Predictions of a model fitted to DFT for known or invented materials:

Within ML-r²SCAN+rVV10, orthorhombic CsCaBr3(1 0 0) in Pnma, No. 62 is found to have a predicted gap at face of 4.88 eV. The (001) surface of Sr3WN4 in C2/c was studied in ML-r2SCAN, where its predicted gap at face equals 2.08 eV. tetragonal Ga2GeTe(1 0 1) in I-42d, No. 122 was studied in ML-r²SCAN+rVV10, where its predicted gap at face equals 0.60 eV. Within ML-r²SCAN+U, trigonal MgAs2O6(10-11) in P-31m, No. 162 is found to have a predicted gap at face of 3.33 eV. Within ML-r²SCAN+U, rhombohedral SrZr2CoF12(10-14) in R-3, No. 148 is found to have a predicted gap at face of 3.57 eV. Within ML-r²SCAN+U, hexagonal GaMoO3(11-28) in P6_3/mmc, No. 194 is found to have a predicted gap at face of 1.35 eV. Within ML-r²SCAN+rVV10, tetragonal C2H8Cl2MnN4(2 1 0) in P-4m2, No. 115 is found to have a predicted gap at face of 3.22 eV. orthorhombic Cs2Ga3As18(1 1 0) in Fmmm, No. 69 was studied in ML-r²SCAN+rVV10, where its predicted gap at face equals 0.45 eV. rhombohedral Rb7InTe4(01-12) in R-3m, No. 166 was studied in ML-r2SCAN, where its predicted gap at face equals 1.56 eV. Within ML-r2SCAN, orthorhombic SrSi2O5(0 1 0) in Pnnm, No. 58 is found to have a predicted gap at face of 4.60 eV. Within ML-r2SCAN, cubic Sr4P6N12Se(1 0 0) in I-43m, No. 217 is found to have a predicted gap at face of 1.89 eV. Within ML-r²SCAN+U, the (2-1-12) surface of TlMnScF6 in P312 is found to have a predicted gap at face of 4.04 eV. Within ML-r2SCAN, tetragonal SrAgSeBr(1 0 2) in P4/nmm, No. 129 is found to have a predicted gap at face of 1.39 eV. Within ML-r2SCAN, tetragonal Ni2W(CO)8(1 1 0) in I4/mcm, No. 140 is found to have a predicted gap at face of 1.16 eV. monoclinic Ba2SnS4(0 1 0) in P2_1/c, No. 14 was studied in ML-r²SCAN+rVV10, where its predicted gap at face equals 2.45 eV. Within ML-r2SCAN, the (11-1) surface of HfO2 in P21/c is found to have a predicted gap at face of 4.27 eV. tetragonal BaLa2SrS5(1 0 0) in I4/mcm, No. 140 was studied in ML-r2SCAN, where its predicted gap at face equals 1.77 eV. Within ML-r²SCAN+U, orthorhombic Fe2OF4(1 1 1) in Amm2, No. 38 is found to have a predicted gap at face of 2.35 eV. Within ML-r²SCAN+rVV10, triclinic C7H9Cl4Cd2FO(0 0 1) in P-1, No. 2 is found to have a predicted gap at face of 4.20 eV. tetragonal In2GeS(1 1 0) in I-42d, No. 122 was studied in ML-r2SCAN, where its predicted gap at face equals 0.35 eV. Within ML-r2SCAN, orthorhombic LiRhS2(0 1 0) in Pna2_1, No. 33 is found to have a predicted gap at face of 0.70 eV. Within ML-r2SCAN, the (10-11) surface of SrTiN2 in R-3m is found to have a predicted gap at face of 0.41 eV. The (100) surface of C16H11N2OP in P-1 was studied in ML-r2SCAN, where its predicted gap at face equals 3.01 eV. triclinic Sm4Ho2O9(0 1 -1) in P-1, No. 2 was studied in ML-r2SCAN (remark: 4f levels left out), where its predicted gap at face equals 3.59 eV. Within ML-r2SCAN, tetragonal LuHfCuBi3O9(0 0 1) in P-42m, No. 111 is found to have a predicted gap at face of 0.78 eV. monoclinic Si2O2(1 1 0) in C2/m, No. 12 was studied in ML-r2SCAN, where its predicted gap at face equals 0.92 eV. trigonal ZnAl2S4(0001) in P-3, No. 147 was studied in ML-r2SCAN, where its predicted gap at face equals 3.06 eV. triclinic InLa7O12(0 1 1) in P-1, No. 2 was studied in ML-r2SCAN, where its predicted gap at face equals 3.04 eV. Within ML-r2SCAN, the (010) surface of ZnGeAsP in Cc is found to have a predicted gap at face of 0.66 eV. monoclinic Se8H8Sb2N8(0 1 1) in P2_1/c, No. 14 was studied in ML-r²SCAN+rVV10, where its predicted gap at face equals 1.04 eV. The (111) surface of Ca3Mn2Si6O19 in P-4 was studied in ML-r2SCAN, where its predicted gap at face equals 0.82 eV. Within ML-r2SCAN, monoclinic Ba2CaSO6(0 1 0) in P2_1/c, No. 14 is found to have a predicted gap at face of 3.35 eV.